Machine-learning estimates, not calculations

ML-estimated HSE06 predicts that a nearest-neighbor pair of an extra, interstitial F atom and a Zn atom occupying a Ga site in zinc-blende GaAs (F-43m) has a pair binding energy for a Fermi level at the valence band's top of 0.43 eV.